Estimates, from a fitted model

ML-estimated high-frequency relative permittivity
Sr4I3F5: 3.1
SrCr2B2O7: 3.4
Ho2Lu3Ti2NbO14: 4.5
Rb3MnCl7: 3.2
KFe(MoO4)2: 3.7
Cl10Cs4Ge3: 3.4
Li3Cu2SbSe6: 8
Cs9Bi6IBr28: 4.2
Pb3MgTa2O9: 5.6
In2ZnO4: 3.9
Mg0.96Fe0.04O: 3.0
CoTe2O6: 4.3
SmLaO3: 4.3
Mg0.08Zn0.92O: 3.6
ZrN0.95O0.05F: 5.2